Surrogate-model predictions

Formula	Space group	System	Functional	Remark	Result
ZrO2	-	O-site Cl with an adjacent O vacancy with charge +1, tetragonal	ML-estimated r2SCAN	-	migration barrier 3.52 eV
4H-SiC	P63mc	Cl on the C site paired with interstitial Co	surrogate HSE06	shallow levels aren't counted	transition level for 0/-1 relative to the VBM 2.97 eV
bixbyite Sc2O3	-	N at an interstitial site and Ba at a site normally held by Sc on neighbouring sites	estimated HSE06	-	binding energy (positive if they attract) (Ba_Sc(-1) + N_i(0) → Ba_Sc–N_i(-1)) 0.44 eV
hexagonal La2O3	P-3m1	P at a site normally held by La directly beside a single Y atom replacing La	ML-predicted HSE06	-	binding energy (positive if they attract) (P_La(-3) + Y_La(-1) → P_La–Y_La(-4)) 0.18 eV
bixbyite In2O3	Ia-3	Br_O-I_O pair	ML-predicted HSE06	shallow levels aren't counted	+4/+2 ionization level above the VBM 0.34 eV
bulk 2H-MoS2	-	Cl occupying one S site paired with a single Cu interstitial at nearest-neighbour distance	ML-estimated HSE06	-	energy gain upon Cl_S(0) + Cu_i(+1) → Cl_S–Cu_i(+1) 0.07 eV
Hf0.5Zr0.5O2 in hafnia's polar orthorhombic form, with Hf and Zr in alternate (001) planes	-	hydrogen interstitial beside substitutional magnesium on the hafnium sublattice	ML-HSE06	-	neutral complex dissociation energy 4.82 eV
zinc-blende ZnS	-	Al on the Zn sublattice next to Y at a site normally held by Zn	ML-predicted HSE06	-	complex binding energy for total charge +2 -0.29 eV
SnO	P4/nmm	Si on O moving with a neighbouring V_O [+2], tetragonal	estimated HSE06	-	migration enthalpy 1.76 eV
rutile SnO2	-	Ga on Sn's site next to Si on Sn's site	surrogate HSE06	-	neutral complex dissociation energy 0.59 eV
rutile GeO2	-	extra, interstitial C atom beside a F_O substitution	ML-predicted HSE06	-	binding energy (positive if they attract) (Fermi level at the conduction band's bottom) 0.99 eV
wurtzite GaN	P63mc	Cl at a N site paired with a Si_Ga substitution	ML-estimated HSE06	shallow levels aren't counted	transition level below conduction band (+3/+1) 0.9 eV